Crystal & Space group & Functional & Remark & Result \\
\hline
Pr2Cd5 & Ibam & ML-DFT-r2SCAN & 4f levels left out & estimated VBM–CBM gap 0.0 eV \\
orthorhombic Cu$_2$Si$_2$Y & Cmmm, orthorhombic & ML-DFT-PBEsol & - & resistivity ρ at 300 K 10 uOhm cm \\